Machine-learning estimates, not calculations

Calculations on Al on Hf's site next to interstitial N in HfO2 in Pca21 with surrogate hybrid DFT (HSE06) yield an Eb (> 0 is attractive) for (Al(Hf)–N(i))^{+2} formed from Al(Hf)^{-1} + N(i)^{+3} of 2.36 eV.
Calculations on Lu migration by the interstitial mechanism in Al2O3 in R-3c (corundum, charge +3) with ML-estimated hybrid DFT (HSE06) yield a migration barrier of 3.97 eV.
With surrogate hybrid DFT (HSE06), we obtain for Sn on Al's site next to interstitial H in wurtzite AlN in P63mc (remark: shallow levels aren't counted) a (0/−2) level relative to the valence band maximum of 5.11 eV.
With ML-estimated DFT (r2SCAN), we obtain for interstitial silver (Ag(i)) diffusion in tetragonal ZrO2 (singly positive) a migration barrier of 1.09 eV.